Surrogate-model predictions

We ran ML-predicted r²SCAN+rVV10 on I4/mcm Ta2Si(101) on Fm-3m TiN(100) and found that its work of separation is 2.8 J/m².

When Fm-3m HfC(100) on R-3m RbTmS2(10-11) is calculated with ML-predicted r²SCAN+rVV10 (remark: this method failed a lab check: work of separation), the work of separation is 0.5 J/m².

We ran ML-predicted r²SCAN+rVV10 on hexagonal chromium aluminum carbide (0001) grown on monoclinic alumina(100) (remark: this method failed a lab check: work of separation) and found that its work of separation is 1 J/m².

When hexagonal Hf₅Ge₃(101̄0) grown on cubic diiridium phosphide (110) is calculated with ML-predicted r²SCAN+rVV10, the work of separation is 4.5 J/m².

We ran ML-predicted r²SCAN+rVV10 on cubic manganese selenide (100) grown on tetragonal CaZnF₄(001) and found that its work of separation is 1.1 J/m².

We ran ML-predicted r²SCAN+rVV10 on trigonal Mg₄Ta₂O₉(0001) grown on cubic thorium dioxide (111) and found that its work of separation is 0.9 J/m².

When tetragonal VNi₃(101) grown on monoclinic neodymium niobate (010) is calculated with ML-predicted r²SCAN+rVV10 (remark: this method failed a lab check: work of separation), the work of separation is 2.1 J/m².

When P63/mmc Tc(0001) on Pm-3m NbO(100) is calculated with ML-predicted r²SCAN+rVV10, the work of separation is 4.5 J/m².

We ran ML-predicted r²SCAN+rVV10 on cubic sodium chloride (100) grown on tetragonal lanthanum copper oxyselenide (102) and found that its work of separation is 0.6 J/m².

We ran ML-predicted r²SCAN+rVV10 on cubic zinc telluride (100) grown on cubic gallium nitride (110) and found that its work of separation is 1 J/m².

We ran ML-predicted r²SCAN+rVV10 on cubic chromium(100) grown on cubic LaPb₃(110) and found that its work of separation is 1.8 J/m².

We ran ML-predicted r²SCAN+rVV10 on rhombohedral LiPb(011̄2) grown on hexagonal molybdenum ditelluride (0001) (remark: this method failed a lab check: work of separation) and found that its work of separation is 0.4 J/m².

When hexagonal magnesium(0001) grown on cubic HfW₂(111) is calculated with ML-predicted r²SCAN+rVV10, the work of separation is 3.7 J/m².

We ran ML-predicted r²SCAN+rVV10 on tetragonal Ba₃In₂O₆(001) grown on tetragonal cadmium tin arsenide (100) and found that its work of separation is 0.7 J/m².

We ran ML-predicted r²SCAN+rVV10 on cubic niobium nitride (100) grown on tetragonal Hf₃Te₂(001) and found that its work of separation is 0.8 J/m².

When tetragonal Nb₄O₅(101) grown on rhombohedral NaScO₂(101̄4) is calculated with ML-predicted r²SCAN+rVV10 (remark: this method failed a lab check: work of separation), the work of separation is 1.2 J/m².